# Learned estimates of DFT results for materials that may not exist

crystal, symmetry, case, theory, remark, result
"AlAs0.25Sb0.75/GaP0.1875Sb0.8125 heterojunction, strained to In0.3125Ga0.6875Sb (001)", -, -, ML-HSE06+SOC, this method failed a lab check, VBO (AlAs0.25Sb0.75 relative to GaP0.1875Sb0.8125) -0.5 eV
hexagonal MoC(10-10)/tetragonal SrMoO4(001), -, -, ML-r²SCAN+rVV10, this method failed a lab check, W_sep 0.7 J/m^2
orthorhombic Cu2Ag3Au3, Immm, -, ML-r2SCAN, -, modulus of rigidity (G) 31 GPa
(110)-oriented monoclinic Cu7AuGa8O16 surface, C2/m, from the bulk band edges, ML-r²SCAN+rVV10, -, ionization energy 5.0 eV
trigonal CrWAlF, P-3m1, -, ML-r2SCAN, -, modulus of rigidity (G) 44 GPa
orthorhombic BeGeN2, Pna21, "native N interstitial, at the allowed chemical potentials that minimize its formation energy", ML-r²SCAN with HSE06 band edges, further charges may be stable, defect formation energy E^f for a mid-gap Fermi level 6.2 eV
(201)-oriented orthorhombic SrGd2O4 surface, Pmmn, from the bulk band edges, ML-r²SCAN+U, -, ionization energy 5.0 eV
Ni(001) on Ta-terminated Ta2B(001) (CuAl2 type), -, -, ML-r²SCAN+rVV10, this method failed a lab check, W_sep 5.6 J/m^2